# Estimates from a network trained on simulations

[ML-r²SCAN+rVV10] amorphous In₁₅Sn₁₂.₇Al₅.₆Ga₄.₁O₆₂.₅ (remark: a learned potential made the glass): formation energy = -1.99 eV/atom
[ML-r²SCAN+rVV10] amorphous Ta₂₃.₈Lu₆.₇O₆₉.₅ (remark: a learned potential made the glass): formation energy = -3.19 eV/atom
[ML-r²SCAN+rVV10] amorphous Si67Ge15Nb12Ga6 oxide (remark: a learned potential made the glass): formation energy = -2.71 eV/atom
[ML-r²SCAN+rVV10] amorphous Zr47Y40B13 oxide (remark: a learned potential made the glass): formation energy = -3.64 eV/atom
[ML-r²SCAN+rVV10] amorphous InSiSe (atomic ratio In:Si:Se = 31:14:55) (remark: a learned potential made the glass): formation energy = -0.45 eV/atom
[ML-r²SCAN+rVV10] amorphous P₁₂.₆Zn₁₁.₆Hf₁₀.₉O₆₄.₉ (remark: a learned potential made the glass): formation energy = -2.72 eV/atom
[ML-r²SCAN+rVV10] amorphous AgGeTe (atomic ratio Ag:Ge:Te = 44:8:48) (remark: a learned potential made the glass): formation energy = 0.00 eV/atom
[ML-r²SCAN+rVV10] amorphous BCN:H (48 at.% B, 5 at.% C, 21 at.% N and 26 at.% H, 2.038 g/cc) (remark: a learned potential made the glass): formation energy = -0.35 eV/atom
[ML-r²SCAN+rVV10] amorphous La₃₂.₄Li₁₂.₆O₅₅ (remark: a learned potential made the glass): formation energy = -3.34 eV/atom
[ML-r2SCAN] amorphous NiTaPd (atomic ratio Ni:Ta:Pd = 83:10:7) (remark: a learned potential made the glass): formation energy = 0.02 eV/atom
[ML-r²SCAN+rVV10] amorphous Y₁₉.₉Bi₁₄.₅Ti₄.₇O₆₀.₉ (remark: a learned potential made the glass): formation energy = -2.89 eV/atom
[ML-r²SCAN+rVV10] amorphous Sn₂₄In₅.₈Ge₄.₅O₆₅.₇ (remark: a learned potential made the glass): formation energy = -1.74 eV/atom
[ML-r²SCAN+rVV10] amorphous Sc–Al–Ca–O–N (32.6 at.% Sc, 11.5 at.% Al, 1.8 at.% Ca, 25.9 at.% O and 28.1 at.% N) (remark: a learned potential made the glass): formation energy = -2.55 eV/atom
[ML-r²SCAN+rVV10] amorphous Sr₂₁Hf₁₉.₄O₅₉.₇ (remark: a learned potential made the glass): formation energy = -3.50 eV/atom
[ML-r²SCAN+rVV10] amorphous GeAsS (atomic ratio Ge:As:S = 21:28:51) (remark: a learned potential made the glass): formation energy = -0.15 eV/atom
[ML-r2SCAN] amorphous ZrNbCoP (atomic ratio Zr:Nb:Co:P = 64:10:8:18) (remark: a learned potential made the glass): formation energy = -0.49 eV/atom
[ML-r2SCAN] amorphous CoB (atomic ratio Co:B = 93:7) (remark: a learned potential made the glass): formation energy = 0.10 eV/atom
[ML-r²SCAN+rVV10] amorphous SbTeS (atomic ratio Sb:Te:S = 32:60:8) (remark: a learned potential made the glass): formation energy = 0.00 eV/atom
[ML-r²SCAN+rVV10] amorphous Zr–Y–O–N (30.7 at.% Zr, 7.2 at.% Y, 42.3 at.% O and 19.9 at.% N) (remark: a learned potential made the glass): formation energy = -3.02 eV/atom
[ML-r²SCAN+rVV10] amorphous Hf–Zn–O–N (37.5 at.% Hf, 4.2 at.% Zn, 16.9 at.% O and 41.4 at.% N) (remark: a learned potential made the glass): formation energy = -2.18 eV/atom
[ML-r²SCAN+rVV10] amorphous Pb–Hf–O–N (33.1 at.% Pb, 14.9 at.% Hf, 30.2 at.% O and 21.8 at.% N) (remark: a learned potential made the glass): formation energy = -1.63 eV/atom
[ML-r²SCAN+rVV10] amorphous Hf–Al–Sr–O–N (27.3 at.% Hf, 6.7 at.% Al, 5.5 at.% Sr, 41.1 at.% O and 19.4 at.% N) (remark: a learned potential made the glass): formation energy = -2.93 eV/atom
[ML-r²SCAN+rVV10] amorphous Al65Mg25Sr10 oxide (remark: a learned potential made the glass): formation energy = -3.18 eV/atom
[ML-r2SCAN] amorphous TaZr (atomic ratio Ta:Zr = 59:41) (remark: a learned potential made the glass): formation energy = 0.19 eV/atom